Zn(0001)/α-In2Se3 monolayer (octahedral In down) contact | ML-r2SCAN+rVV10 | energy per unit area to separate the interface into unrelaxed slabs 0.5 J/m^2
TiS2/PdSe2 monolayer contact | ML-r2SCAN+rVV10 | energy per unit area to separate the interface into unrelaxed slabs 0.3 J/m^2
TiS2/ZrSe2 monolayer contact | ML-r2SCAN+rVV10 | energy per unit area to separate the interface into unrelaxed slabs 0.2 J/m^2
ZrSiSe/TiS3 monolayer contact | ML-r2SCAN+rVV10 | energy per unit area to separate the interface into unrelaxed slabs 0.3 J/m^2
monolayer PbI2 on RuO2(110) | ML-r2SCAN+rVV10 | energy per unit area to separate the interface into unrelaxed slabs 0.3 J/m^2
Ni(100)/PtTe2 monolayer contact | ML-r2SCAN+rVV10 | energy per unit area to separate the interface into unrelaxed slabs 1.9 J/m^2
monolayer α-In2Se3 (tetrahedral In down) on Mg(0001) | ML-r2SCAN+rVV10 | energy per unit area to separate the interface into unrelaxed slabs 1.0 J/m^2
Bi(0001)/antimonene monolayer contact | ML-r2SCAN+rVV10 | energy per unit area to separate the interface into unrelaxed slabs 0.3 J/m^2
monolayer PtSe2 on PtTe | ML-r2SCAN+rVV10 | energy per unit area to separate the interface into unrelaxed slabs 0.4 J/m^2
monolayer MoS2 on TaN(100) | ML-r2SCAN+rVV10 | energy per unit area to separate the interface into unrelaxed slabs 1.6 J/m^2
monolayer GaTe on NbN(100) | ML-r2SCAN+rVV10 | energy per unit area to separate the interface into unrelaxed slabs 0.9 J/m^2
monolayer BiOI on Zn(0001) | ML-r2SCAN+rVV10 | energy per unit area to separate the interface into unrelaxed slabs 0.3 J/m^2
Al(100)/PdSe2 monolayer contact | ML-r2SCAN+rVV10 | energy per unit area to separate the interface into unrelaxed slabs 3.7 J/m^2
NiSi2(111)/WSSe monolayer (Se side down) contact | ML-r2SCAN+rVV10 | energy per unit area to separate the interface into unrelaxed slabs 0.4 J/m^2
PdBi2/SnO monolayer contact | ML-r2SCAN+rVV10 | energy per unit area to separate the interface into unrelaxed slabs 0.3 J/m^2
Rh(111)/Bi2Te3 monolayer contact | ML-r2SCAN+rVV10 | energy per unit area to separate the interface into unrelaxed slabs 1.9 J/m^2
VSe2/Sb2Te3 monolayer contact | ML-r2SCAN+rVV10 | energy per unit area to separate the interface into unrelaxed slabs 0.3 J/m^2
HfTe2/h-BN monolayer contact | ML-r2SCAN+rVV10 | energy per unit area to separate the interface into unrelaxed slabs 0.2 J/m^2
monolayer arsenene on Ca2N | ML-r2SCAN+rVV10 | energy per unit area to separate the interface into unrelaxed slabs 1.7 J/m^2
Zn(10-10)/MoSe2 monolayer contact | ML-r2SCAN+rVV10 | energy per unit area to separate the interface into unrelaxed slabs 0.4 J/m^2
monolayer GaSe on V(110) | ML-r2SCAN+rVV10 | energy per unit area to separate the interface into unrelaxed slabs 3.7 J/m^2
Ru(10-11)/SnS2 monolayer contact | ML-r2SCAN+rVV10 | energy per unit area to separate the interface into unrelaxed slabs 7.2 J/m^2
Ag(100)/arsenene monolayer contact | ML-r2SCAN+rVV10 | energy per unit area to separate the interface into unrelaxed slabs 0.8 J/m^2